These notes report only estimates from a machine-learned model of what the named methods would give, not calculations or measurements. Some random noise has been added.

What does ML-estimated r2SCAN give for the segregation energy (energy change on moving the dopant from inside the semiconductor to its most stable interface site) of a single O interstitial at the interface of Si(001) with an overlayer of amorphous Nb2O5 (remark: an idealized interface; a learned potential made the glass)? -1.2 eV.
For reference, the ML-estimated r2SCAN dopant segregation energy for an interstitial Ti atom at the Ge(001) face beneath a layer of Er3Si5 (AlB2 type with ordered vacancies) (remark: an idealized interface) is about -2.4 eV.
In this work, the neutral-state binding energy for the nearest-neighbour configuration of Sb at a site normally held by In and interstitial W in InP at the ML-estimated HSE06 level is 1.0 eV.
For reference, the ML-estimated HSE06 complex binding energy (sum of the two neutral formation energies minus that of the neutral pair) for a complex of the O_i defect and one H atom in place of a host S atom at nearest-neighbour separation in bulk 2H-MoS2 is 2.5 eV.
